Properties predicted by machine learning for materials that may not exist (not calculations)

| Crystal | Symmetry | System | Functional | Result |
|---|---|---|---|---|
| LaIr4Se4 | P42/n | - | ML-r2SCAN | C11 172 GPa |
| AgBiO2 | C2/c, No. 15 | - | ML-r2SCAN shifted to the HSE06 gap | direct optical absorption onset E_onset at 1 μm⁻¹ 3.14 eV |
| Sn2Rh3 | P4/nmm | - | ML-r2SCAN | interband contribution to ε_2 at 2 eV 19.6 |
| RbLiN2H4W2O6 | P-1 | - | ML-r2SCAN shifted to the HSE06 gap | direct optical absorption onset E_onset at 10 μm⁻¹ 5.76 eV |
| spinel ZnY2S4 | - | - | ML-r2SCAN | maximum polar LO phonon wavenumber 349 cm-1 |
| Nd2AlGe6 | C2/m, No. 12 | (110)-oriented surface | ML-r2SCAN | direction-averaged surface stress (tensile positive) 1.18 N/m |
| Ca2CuSi2 | C2/m, No. 12 | - | ML-r2SCAN | small-sphere absorption in water over the 700–1350 nm range 7.10 μm²/μm³ |
| Zr4AuTe2Se | P2/m, No. 10 | - | ML-r2SCAN | Fermi-level density of states 0.510 per eV per atom |